Properties predicted by machine learning for materials that may not exist (not simulated directly)

Calculations on the Ir (001)/calcium hexaboride-structured LaB₆ (111) interface with ML-r2SCAN+rVV10 (remark: this method failed a lab check) yield a metal–substrate work of adhesion W_a (not exceeding 2σ_metal) of 3.6 J/m^2. With ML-r2SCAN, we obtain for Na₈GeO₆ in P6₃cm, #185 an intensity of the strongest IR band of 1046 km/mol.